Machine-learning estimates, not calculations

Task: estimate the ML-predicted r²SCAN+rVV10 result for Fd-3m HfMo2(110) on P2/c Lu2WO6(101) (remark: this method failed a lab check: work of separation).
Answer: ideal work of separation 2.78 J/m^2

Task: estimate the ML-predicted r²SCAN+rVV10 result for P63/m Nb3Se4(10-10) on Pnma GeS(001) (remark: this method failed a lab check: work of separation).
Answer: ideal work of separation 1 J/m^2

Task: estimate the ML-predicted r²SCAN+rVV10 result for a hexagonal Ti3Se4(10-10)/cubic Rh(100) junction.
Answer: ideal work of separation 2.49 J/m^2

Task: estimate the ML-predicted r²SCAN+rVV10 result for a tetragonal Sr3Ti2O7(001)/tetragonal KN3(001) junction.
Answer: ideal work of separation 0.32 J/m^2

Q: What does ML-predicted r²SCAN+rVV10 give for a cubic InTe(110)/monoclinic HfSe3(10-1) junction (remark: this method failed a lab check: work of separation)?
A: The ideal work of separation is 0.54 J/m^2.

Q: What does ML-predicted r²SCAN+rVV10 give for a cubic ThO2(111)/tetragonal PtS(110) junction?
A: The ideal work of separation is 0.75 J/m^2.

Q: What does ML-predicted r²SCAN+rVV10 give for P4/mmm FePt(001) on P-421m BaS3(001) (remark: this method failed a lab check: work of separation)?
A: The ideal work of separation is 2.87 J/m^2.

Q: What does ML-predicted r²SCAN+rVV10 give for a tetragonal TaNi2(001)/cubic Ir(100) junction?
A: The ideal work of separation is 5.42 J/m^2.

Q: What does ML-predicted r²SCAN+rVV10 give for P63/mmc Mo2GaC(0001) on Fm-3m SrF2(111) (remark: this method failed a lab check: work of separation)?
A: The ideal work of separation is 0.7 J/m^2.

Task: estimate the ML-predicted r²SCAN+rVV10 result for a cubic Pt(111)/cubic RuSi(110) junction (remark: this method failed a lab check: work of separation).
Answer: ideal work of separation 4.12 J/m^2

Task: estimate the ML-predicted r²SCAN+rVV10 result for Fd-3m LuRh2(110) on Pm-3n Nb3Sn(110).
Answer: ideal work of separation 5.87 J/m^2

Q: What does ML-predicted r²SCAN+rVV10 give for P6/mmm LaGa2(10-12) on Fm-3m LaP(100) (remark: this method failed a lab check: work of separation)?
A: The ideal work of separation is 1.36 J/m^2.

Task: estimate the ML-predicted r²SCAN+rVV10 result for a cubic Mo3Ge(100)/rhombohedral InSe(0001) junction (remark: this method failed a lab check: work of separation).
Answer: ideal work of separation 1.74 J/m^2

Task: estimate the ML-predicted r²SCAN+rVV10 result for a cubic HoTl(110)/cubic LaRu2(110) junction.
Answer: ideal work of separation 3.14 J/m^2

Q: What does ML-predicted r²SCAN+rVV10 give for a cubic Al(111)/cubic LiZnN(110) junction (remark: this method failed a lab check: work of separation)?
A: The ideal work of separation is 1.74 J/m^2.

Q: What does ML-predicted r²SCAN+rVV10 give for P63/mmc Ti2InN(10-10) on Pnma Ni2Si(001)?
A: The ideal work of separation is 2.56 J/m^2.

Task: estimate the ML-predicted r²SCAN+rVV10 result for a cubic HfIr3(100)/tetragonal ZnSnP2(110) junction (remark: this method failed a lab check: work of separation).
Answer: ideal work of separation 3.84 J/m^2

Task: estimate the ML-predicted r²SCAN+rVV10 result for a hexagonal CaAgP(10-10)/tetragonal Ba3In2O6(001) junction.
Answer: ideal work of separation 1.16 J/m^2

Task: estimate the ML-predicted r²SCAN+rVV10 result for Pm-3m TmTl(111) on I4/mmm NbGa3(001).
Answer: ideal work of separation 2.28 J/m^2

Task: estimate the ML-predicted r²SCAN+rVV10 result for Be(0001) on a Sc2Si2O7(110) substrate (remark: this method failed a lab check: a work of adhesion's change between two substrates).
Answer: ideal work of separation 0.78 J/m^2

Task: estimate the ML-predicted r²SCAN+rVV10 result for an orthorhombic CuSe2(010)/hexagonal Ti(0001) junction.
Answer: ideal work of separation 4.06 J/m^2

Q: What does ML-predicted r²SCAN+rVV10 give for a hexagonal Nb2AlC(0001)/tetragonal Ca3BN3(110) junction (remark: this method failed a lab check: work of separation)?
A: The ideal work of separation is 2.23 J/m^2.

Q: What does ML-predicted r²SCAN+rVV10 give for a cubic Cr3Si(100)/tetragonal IrO2(110) junction?
A: The ideal work of separation is 4.16 J/m^2.

Q: What does ML-predicted r²SCAN+rVV10 give for a tetragonal Mo5Ge3(110)/cubic Al(110) junction?
A: The ideal work of separation is 3.05 J/m^2.

Q: What does ML-predicted r²SCAN+rVV10 give for an orthorhombic Pd2B(101)/cubic Cu3NbSe4(110) junction (remark: this method failed a lab check: work of separation)?
A: The ideal work of separation is 1.24 J/m^2.

Q: What does ML-predicted r²SCAN+rVV10 give for I-42d AgAlTe2(110) on P-3m1 HfS2(0001)?
A: The ideal work of separation is 0.17 J/m^2.

Q: What does ML-predicted r²SCAN+rVV10 give for a TaN(11-20) [P-6m2]/cubic CuBr(110) junction (remark: this method failed a lab check: work of separation)?
A: The ideal work of separation is 1.75 J/m^2.

Q: What does ML-predicted r²SCAN+rVV10 give for I4/mcm Ta2Ni(101) on I4/mmm ZrAl3(001)?
A: The ideal work of separation is 3.99 J/m^2.

Task: estimate the ML-predicted r²SCAN+rVV10 result for a monoclinic SnNb2O6(100)/orthorhombic Ta3N5(001) junction.
Answer: ideal work of separation 1.27 J/m^2

Q: What does ML-predicted r²SCAN+rVV10 give for a tetragonal In(101)/tetragonal GeO2(100) junction (remark: this method failed a lab check: work of separation)?
A: The ideal work of separation is 0.47 J/m^2.

Task: estimate the ML-predicted r²SCAN+rVV10 result for Fm-3m KF(100) on R-3 MgTiO3(01-12).
Answer: ideal work of separation 1.18 J/m^2

Task: estimate the ML-predicted r²SCAN+rVV10 result for a cubic V(100)/cubic VTc(111) junction.
Answer: ideal work of separation 5.94 J/m^2